Machine-learning estimates, not calculations

RbLuSe2 (11-20) covered by Re (10-10); ML-predicted r2SCAN+rVV10 (remark: this method failed a lab check: work of separation); work of separation: 1.38 J/m²